amorphous hafnium titanium oxynitride (Hf0.91Ti0.09O0.979N0.68) by ML-r2SCAN+rVV10 (remark: a learned potential made the glass) → dens. 9.6 g/cm³
a-Sn–Se–S (5 at.% Sn, 85 at.% Se and 10 at.% S) by ML-r2SCAN+rVV10 (remark: a learned potential made the glass) → dens. 4.1 g/cm³
a-Sn0.54In0.42Si0.04Ox by ML-r2SCAN+rVV10 (remark: a learned potential made the glass) → dens. 6.6 g/cm³
a-Sn–In–As–Sb (31 at.% Sn, 14 at.% In, 33 at.% As and 22 at.% Sb) by ML-r2SCAN+rVV10 (remark: a learned potential made the glass) → dens. 6.2 g/cm³
amorphous Y17Ge42S35Te6 by ML-r2SCAN+rVV10 (remark: a learned potential made the glass) → dens. 4.5 g/cm³
a-SiLiOx (Si:Li = 86:14) by ML-r2SCAN+rVV10 (remark: a learned potential made the glass) → dens. 2.3 g/cm³
a-In–Ga–Te (43 at.% In, 16 at.% Ga and 41 at.% Te) by ML-r2SCAN+rVV10 (remark: a learned potential made the glass) → dens. 5.9 g/cm³
a-Al0.49Si0.29Hf0.15Ti0.07Ox by ML-r2SCAN+rVV10 (remark: a learned potential made the glass) → dens. 4.0 g/cm³
amorphous Sr52Si48 oxynitride with 20% N by ML-r2SCAN+rVV10 (remark: a learned potential made the glass) → dens. 3.8 g/cm³
a-Si–P–C (29 at.% Si, 11 at.% P and 60 at.% C) by ML-DFT-r2SCAN (remark: a learned potential made the glass) → dens. 4.5 g/cm³
a-Ag–In–Se (22 at.% Ag, 11 at.% In and 67 at.% Se) by ML-r2SCAN+rVV10 (remark: a learned potential made the glass) → dens. 5.9 g/cm³
a-Si–As–Se (27 at.% Si, 23 at.% As and 50 at.% Se) by ML-r2SCAN+rVV10 (remark: a learned potential made the glass) → dens. 3.6 g/cm³
amorphous B51Hf28Si21 oxynitride with 59% N by ML-r2SCAN+rVV10 (remark: a learned potential made the glass) → dens. 4.9 g/cm³
amorphous In62Ga17Co12Zn9 oxide by ML-r2SCAN+rVV10 (remark: a learned potential made the glass) → dens. 6.4 g/cm³
amorphous Ta93Zr7 oxide by ML-r2SCAN+rVV10 (remark: a learned potential made the glass) → dens. 7.4 g/cm³
Zr–Li–Si amorphous alloy (60 at.% Zr, 23 at.% Li and 17 at.% Si) by ML-DFT-r2SCAN (remark: a learned potential made the glass) → dens. 5.2 g/cm³